A fitted model's guesses for known or invented materials (not first-principles results)

With ML-r²SCAN with HSE06 band edges, we obtain for a Si-for-Mg substitution (Si_Mg) in MgHg2S3 (magnesium mercury sulfide) (Imm2) (remark: further charges may be stable) a transition level above valence band (+1/0) of 1.51 eV.
With ML-r²SCAN, we obtain for a (010) slab of C9H10O4 (P1) a surface energy of 0.08 J/m2.
Calculations on SiGe(110) (F-43m)/SrH2(011) (Pnma) with ML-r²SCAN+rVV10 with HSE06 band edges yield a valence offset (film less substrate) of 2.62 eV.
With ML-r²SCAN, we obtain for RaV4O11 (P6322) an electron effective mass of 3.8 m_e.
Calculations on Pr7Ta2Co7Ge15 (Cmcm) with ML-r²SCAN yield a mean linear thermal expansion at 300 K of 11.2 ppm/K.
With ML-r²SCAN, quasi-harmonic to first order, we obtain for Mn2GeW9 (Ima2) a mean linear thermal expansion at 300 K by r2SCAN of 5.9 10⁻⁶/K.
Calculations on NiSbSe (P213) with ML-r²SCAN (remark: without LO-TO splitting) yield a highest zone-center phonon of 221 cm-1.
With ML-r²SCAN, we obtain for amorphous Zr66Y27La7 oxide (remark: a learned potential made the glass) a static dielectric constant of 22.7.
Calculations on CaNiGe (calcium nickel germanide) (I4/mmm) with ML-r²SCAN yield a predicted band gap of 0.00 eV.
Calculations on amorphous Si26In30S37Te7 with ML-r²SCAN+rVV10 (remark: a learned potential made the glass) yield a formation energy of -0.35 eV/atom.
Calculations on Zn4Be3Si3O12S (P-43n) with ML-r²SCAN yield an electronic permittivity of 3.02.
Calculations on BiGaO3(001) (Pcca) with an YPt3(111) (Pm-3m) overlayer, fit 2 with ML-r²SCAN+rVV10 with HSE06 band edges (remark: this method failed a lab check) yield an electron barrier of 0.77 eV.
Calculations on Hf3Si2 on 3C-SiC(001) with ML-r²SCAN with HSE06 band edges (remark: this method failed a lab check) yield an electron barrier of 0.41 eV.
With ML-r²SCAN, we obtain for melt-quenched amorphous LaTaOx (La:Ta = 68:32) (remark: a learned potential made the glass) a static dielectric constant of 23.1.
With ML-r²SCAN with hybrid band edges, we obtain for Si covered by amorphous BeN0.26O0.61 (remark: a learned potential made the glass; this method failed a lab check) an electron barrier of 2.56 eV.
Calculations on Sr2WTeO8 (P2/c) with ML-r²SCAN yield a shear modulus of 32.5 GPa.